{"compound": "Rb2LiAl6F21", "space_group": "C2", "method": "ML-HSE06", "estimated band gap [eV]": 9.68}
{"compound": "Tl3VSe4", "space_group": "I-43m", "method": "ML-HSE06", "estimated band gap [eV]": 2.23}
{"compound": "SnSrGeSe4", "space_group": "P21/m", "method": "ML-HSE06", "estimated band gap [eV]": 1.85}
{"compound": "Cd2GaAsS2", "space_group": "Pmn21", "method": "ML-G0W0 with spin-orbit coupling", "estimated band gap [eV]": 1.63}
{"compound": "Bi4Cu4W7O29(SnO3)", "space_group": "P1", "method": "ML-HSE06", "estimated band gap [eV]": 1.82}
{"compound": "Zn2TeI3", "space_group": "P21/c", "method": "ML-DD-r²SCANH with spin-orbit coupling", "estimated band gap [eV]": 3.35}
{"compound": "HgTeS3", "space_group": "P31", "method": "ML-HSE06", "estimated band gap [eV]": 2.20}
{"compound": "Mn11Zn3P10O39", "space_group": "P-1", "method": "ML-HSE06", "estimated band gap [eV]": 4.29}
{"compound": "Ag2SI2Br4", "space_group": "I4/m", "method": "ML-HSE06", "estimated band gap [eV]": 1.50}
{"compound": "CaBe3Sn2P8", "space_group": "P-1", "method": "ML-HSE06", "estimated band gap [eV]": 0.96}
{"compound": "Cu16GaB15Se32", "space_group": "I-4", "method": "ML-DD-r²SCANH with spin-orbit coupling", "estimated band gap [eV]": 2.40}
{"compound": "Ag2MoBr6", "space_group": "R-3", "method": "ML-HSE06", "estimated band gap [eV]": 0.24}